Compound & Space group & Functional & 550 nm reflectance [%] \\
\hline
In1 La2 Pd1 & Fm$\bar{3}$m & ML-r²SCAN & 54.0 \\
La1 Sn2 & Cmmm & ML-r²SCAN & 53.8 \\
Ba1 Ga2 La2 & P4/mbm & ML-r²SCAN & 56.8 \\
La4Sb2TeS & P2/m & ML-r2SCAN+rVV10 & 31.3 \\